Estimated by a model fitted to DFT

Compound, Symmetry, Case, Theory, Remark, Result
HfO2, Pca21, Al on Hf's site next to As on Hf's site, surrogate HSE06 hybrid DFT, -, E_bind (> 0 is attractive) for EF = Ev + Eg/2 0.57 eV
zinc-blende gallium arsenide, "F-43m, cubic", Nb(Ga)–Ga(As) complex, ML-predicted HSE06 hybrid DFT, shallow levels aren't counted, double acceptor level (-1/-2) above Ev 1.29 eV
cubic Y2O3, Ia-3, Ga on O's site next to interstitial N, ML-estimated HSE06 hybrid DFT, -, E_bind (> 0 is attractive) for neutral pair from neutral constituents 2.85 eV
rhombohedral lanthanum aluminate, -, Y(Al)–Ge(Al) complex, ML-HSE06 hybrid DFT, -, E_bind (> 0 is attractive) for (Ge(Al)–Y(Al))^+1 from Ge(Al)^+1 + Y(Al)^0 0.06 eV